Estimated by a model fitted to DFT

With ML-estimated r2SCAN+rVV10, we obtain for I4/mmm NbGa3(001) on Pm-3m HoTl(110) a work of separation of 2.4 J/m^2.
Calculations on Cr2O3(01-12) [R-3c] on top of AlN(10-10) [P6_3mc] with ML-estimated r2SCAN+rVV10 yield a work of separation of 3 J/m^2.